Source of all values: a machine-learned model estimating the named method's output, not calculations or measurements. Some random noise has been added.

In the surrogate r2SCAN description of interstitial copper at the interface of Si(001) with an overlayer of HfB2 (AlB2 type) (remark: an idealized interface), the interface segregation energy is -1.7 eV.
Surrogate r2SCAN puts the segregation energy (energy change on moving the dopant from inside the semiconductor to its most stable interface site) for substitutional tin on the Ge site at the interface of Ti5Si3 on Ge(110) (remark: an idealized interface) at -0.1 eV.
Our surrogate r2SCAN estimate of the segregation energy per atom (most stable interface position minus a position inside the semiconductor) for an interstitial palladium atom at the MoN/Si(001) interface (remark: an idealized interface) is -1.4 eV.
The interface segregation energy that surrogate r2SCAN assigns to substitutional magnesium on the Si site sitting between the PtSi film and the SiGe(110) surface (remark: an idealized interface) is -2.1 eV.
Evaluating the interface segregation energy (referenced to the dopant inside the semiconductor, negative if the best interface site attracts it) for one nitrogen atom in place of a host Si atom at the interface that SiGe(001) forms with MnSi (remark: an idealized interface) with surrogate r2SCAN gives -2.4 eV.
When a single scandium interstitial at the junction of La (fcc) and Si(110) (remark: an idealized interface) is treated with surrogate r2SCAN, the segregation energy (best interface site versus semiconductor bulk, negative values favour pile-up) is -1.9 eV.
This section concerns one antimony atom in place of a host Si atom at the buried interface of ZrW2-covered Si(001) (remark: an idealized interface), whose minimum segregation energy (interface minus semiconductor interior, at the most favourable site) in surrogate r2SCAN is -1.3 eV.
System: an interstitial platinum atom at the boundary between SiGe(001) and a film of V3Ge (remark: an idealized interface); functional: surrogate r2SCAN; interfacial segregation energy: -3.16 eV.
The surrogate r2SCAN interfacial dopant segregation energy for a single boron atom replacing Si at the Si(110) face beneath a layer of ErSi (remark: an idealized interface) is -0.91 eV.
Using surrogate r2SCAN, we find that the best-site segregation energy (interface minus semiconductor interior) for substitutional zinc at the Al (fcc)/SiGe(001) interface (remark: an idealized interface) is about -0.4 eV.
Note on substitutional phosphorus at the boundary between Si(110) and a film of HfGe2 (remark: an idealized interface): segregation energy (energy change on moving the dopant from inside the semiconductor to its most stable interface site) with surrogate r2SCAN is -1.1 eV.
If surrogate r2SCAN is used for one scandium atom in an interstitial position at the boundary between Si(111) and a film of Cd (remark: an idealized interface), the resulting dopant segregation energy (best interface site relative to the semiconductor interior, negative if the interface is preferred) is -2.1 eV.
Result for a single zinc interstitial at the buried interface of a-Nb0.9Ti0.1O2.45-covered SiGe(001) (remark: an idealized interface; a learned potential made the glass), surrogate r2SCAN level, dopant segregation energy (positive if the dopant prefers the semiconductor interior to every interface site): -2.2 eV.
For one hafnium atom in an interstitial position at the Ca/Ge(001) interface (remark: an idealized interface), the segregation energy per dopant atom expected from surrogate r2SCAN is -1.7 eV.
The surrogate r2SCAN segregation energy for hydrogen at an interstitial site at the Si(110) face beneath a layer of V (remark: an idealized interface) is about -0.8 eV.
